Estimates, from a fitted model

# ML-estimated energy gap [eV]
CeNCl | 2.76
CdAg2SnS4 | 1.82
KMn0.85Co0.15O4 | 1.32
Mg0.83Cd0.17Se (P63mc) | 3.41
Ag3In2GaO6 | 2.23
La0.29H3Y0.71 | 2.32
Cs2In2SnS6 | 2.81
Ca2MgSb2 | 1.12
NdB5BrO11 | 4.76
NaAgTe4 | 0.74
Si0.2C0.8O2 | 8.19
Ga0.8LiSb0.2Te2 | 1.18
SrZn2O2 | 2.55
LiIn2AgS4 | 2.44
BaYCuS3 | 2.41
Rb2.92K0.08As | 0.76
InIO | 2.59
CsPbI0.9Br2.1 | 2.20
Co0.7Zn0.3Br2 | 3.55
PdS0.75Se0.25 | 0.80
Ge0.84Co0.16Te2 | 0.45
Ba3Tl2S4F4 | 2.37
Zn2SiS2Se2 | 3.21
RbGaI3 | 2.49